Predictions of a model fitted to DFT (not first-principles results):

ML-DFT (r2SCAN) run on AuCsBr4 [C2/c, monoclinic] finished: bandgap (r2SCAN, SOC not included) = 1.50 eV
ML-DFT (r2SCAN) run on B6H6AgNO3S [P21/c, monoclinic] finished: bandgap (r2SCAN, SOC not included) = 3.28 eV
ML-DFT (r2SCAN) run on KHCO2 [I222, orthorhombic] finished: bandgap (r2SCAN, SOC not included) = 5.34 eV
ML-DFT (r2SCAN) run on Li3P7 [P212121] finished: bandgap (r2SCAN, SOC not included) = 2.19 eV
ML-DFT (r2SCAN) run on K3InB2O6 [Pnnm, orthorhombic] finished: bandgap (r2SCAN, SOC not included) = 3.39 eV
ML-DFT (r2SCAN) run on GaTeBr [Pban, orthorhombic] finished: bandgap (r2SCAN, SOC not included) = 2.33 eV
ML-DFT (r2SCAN) run on Sc2Si2Cl9Ni4 [P1, triclinic] finished: bandgap (r2SCAN, SOC not included) = 0.49 eV
ML-DFT (r2SCAN) run on La2Te2S [Cmc21, orthorhombic] finished: bandgap (r2SCAN, SOC not included) = 1.26 eV
ML-DFT (r2SCAN) run on Mg2GeTe4 [Pnma, orthorhombic] finished: bandgap (r2SCAN, SOC not included) = 0.76 eV
ML-DFT (r2SCAN) run on GaRbAs [P-1, triclinic] finished: bandgap (r2SCAN, SOC not included) = 0.78 eV
ML-DFT (r2SCAN) run on HgTlKF6 [P312, trigonal] finished: bandgap (r2SCAN, SOC not included) = 2.89 eV
ML-DFT (r2SCAN) run on Sr2MgBr6 [P21/c] finished: bandgap (r2SCAN, SOC not included) = 5.12 eV